## Ho(SeO₃)F in Cc, No. 9
ML-r²SCAN+rVV10 results
remark: 4f levels left out
estimated band gap: 4.84 eV